Predictions of a model fitted to DFT for possibly hypothetical materials (not simulated directly)

We ran ML-r2SCAN+rVV10 on Au(100)/ZrSi<sub>2</sub>(021), fit 4 (remark: this method failed a lab check) and found that its work of separation is 2.73 J/m². When Pnma Mg2SiO4(010) on P63/mmc Ti(0001) is calculated with ML-r2SCAN+rVV10 (remark: this method failed a lab check), the work of separation is 2.47 J/m².